ML-DFT-r2SCAN gives a (11-1) slab of monoclinic TiMn2GeRh2 (C2/m, No. 12) a surface energy of 1.71 J/m2.